Rb₃BiNb₂O₈ [P3̄m1, trigonal] / ML-r2SCAN / effective mass of electrons along the crystallographic c axis: 4 m₀
Tl₁₃Na₄Rb₆ [Im3̄, cubic] / ML-r²SCAN+rVV10 / density of states at the Fermi level with spin-orbit coupling: 0.28 per eV per atom
SrGe₂P₂ [P4₂mc, tetragonal], O_{P}, at the allowed chemical potentials that minimize its formation energy / ML-r²SCAN with HSE06 band edges (remark: further charges may be stable) / formation energy E_f of the defect with charge +1 for a Fermi level at the top of the valence band: 1.7 eV
Ni₈Sc₃₂Te₃Se₂₁ [Fm3̄m, cubic] / ML-r2SCAN / V/N: 20 Å3/atom
Ba₄Ag₆GePd₅ [R3m, rhombohedral] / ML-r2SCAN / bandwidth of hyperbolic dispersion: 0.00 eV
Ge₅In₆VO₁₃ [Pmm2, orthorhombic] / ML-r²SCAN+U / maximum on-site magnetic moment: 1.8 μ_B
InRu₃La₃ [Cmcm, orthorhombic] / ML-r2SCAN / reflectance at 650 nm: 57 %
Pt₅Pd₁₀Fe₂Cr₂Hf₃ [P2, monoclinic] / ML-r2SCAN / bulk/shear modulus ratio: 2.6